- amorphous Zr58Ta19Hf15W8 oxide: ML-DFT-r2SCAN (remark: a learned potential made the glass) static relative permittivity 20.9
- Sc2(CN2)3 (R-3c): ML-DFT-r2SCAN elastic shear modulus 31.0 GPa
- ScMgCrS4 (Imma): ML-DFT-r2SCAN E_f -1.62 eV/atom
- CuGaGeSiBiP3 (P1), (20-1) face: ML-DFT-r2SCAN surface formation energy 0.74 J/m^2
- ordered Lu2TaSb4.5As1.5 (Pm-3), (111) face: ML-r2SCAN+D4 work function Φ 4.45 eV
- Ba2Ac2NiTe2O12 (R-3), (01-12) face, from the bulk band edges: ML-DFT-HSE06 ionization potential (IP) 5.92 eV
- Fe5Mo2Al (Pbam), (101) face: an ML model of the study of adsorption in HSE06+D4 (starting from r2SCAN's structures) adsorption energy of chlorine from HSE06 with the D4 dispersion correction -2.18 eV
- Ca4TiN4 (P-1), (110) face: ML-r2SCAN+rVV10 surface formation energy 1.30 J/m^2
- RbNi(CN)2Br (I4/mmm): ML-DFT-r2SCAN static εr 6.34
- melt-quenched amorphous 74SiO2-26SrO (mol%): an ML model of a learned potential mass density ρm 2.86 g/cm^3
- Sr3MgSi2O8 (P-3m1), (11-20) surface: ML-DFT-r2SCAN surface formation energy 1.09 J/m^2
- Mn (Im-3m), dilute Hf solute: ML-DFT-r2SCAN heat of solution ΔH_sol from the pure element 0.14 eV
- Sr4Cd2GaP5 (Cmc2_1), (010) face, from the bulk band edges: ML-DFT-r2SCAN ionization potential (IP) 3.19 eV
- BaZrSiO5 (C2/c): ML-GW (G0W0 from r2SCAN) predicted electronic band gap 6.69 eV
- Cs4K2Sn6O9 (R-3m): ML-DFT-r2SCAN E_f -1.56 eV/atom
- NbC (100)–monolayer PtS2 interface: ML-r2SCAN+rVV10 with HSE06 band edges (remark: this method failed a lab check) electron injection barrier 0.70 eV